Machine-learning estimates, not calculations

Pm-3m TiRu(110) on Fddd RuAl2(111); estimated r2SCAN+rVV10 (remark: this method failed a lab check: work of separation); ideal work of separation (W_sep): 3.5 J/m^2